NaSrZn<sub>3</sub>Si (space group Fmmm, #69) / ML-r2SCAN, quasi-harmonic to first order / mean linear thermal expansion coefficient at 300 K from r2SCAN 21 10⁻⁶/K
V12Co2Ge5 (space group Cc) / ML-r2SCAN meta-GGA / orientation-averaged linear expansion coefficient α(300 K) 9 10⁻⁶/K